Learned estimates of DFT results for real and hypothetical materials (not simulated directly).

At the ML-r2SCAN+rVV10 level, Hf4TiIn (space group C2/m) shows an E_f of -0.09 eV per atom.

At the ML-HSE06 level, AgGeF3 (space group Pa-3) shows an E_f of -1.79 eV per atom.

According to ML-r2SCAN, Y2CoAl3 (space group P3m1) has an E_f of -0.45 eV per atom.

According to ML-r2SCAN, SiAg2Te2IrO12 (space group Cm) has an E_f of -1.06 eV per atom.

According to ML-r2SCAN+U, Fe3Ga2(AsO4)4 (space group P-1) has an E_f of -1.65 eV per atom.

At the ML-r2SCAN level, Cr2Ni9Co (space group P-1) shows an E_f of 0.05 eV per atom.

According to ML-r2SCAN, BaCrS3 (space group I-42m) has an E_f of -1.40 eV per atom.

According to ML-r2SCAN+rVV10, RbMg19Mn3Bi2Sb13 (space group P4/mmm) has an E_f of -0.45 eV per atom.